| compound | symmetry | functional | reflectance in the transparent region below the gap |
|---|---|---|---|
| CdZn₂Se₃ | Cc | ML-r2SCAN meta-GGA | 0.190 |
| CaLu₂HfSe₆ | C2/m | ML-HSE06 hybrid DFT | 0.180 |
| MnTe₂O₅ | Pbcn | ML-HSE06 hybrid DFT | 0.113 |
| GaP₅ | Cm | ML-r2SCAN and r2SCAN+rVV10 | 0.313 |